Compound; Functional; Remark; Result
chromium antimonide (0001)/silver metasilicate (001) interface; ML-r²SCAN+rVV10; this method failed a lab check; work per unit area to separate the interface into two free surfaces 2.53 J m⁻²
rhenium(0001) on aluminum carbide (0001); ML-r²SCAN+rVV10 with HSE06 band edges; this method failed a lab check; Schottky barrier height for electrons 0.58 eV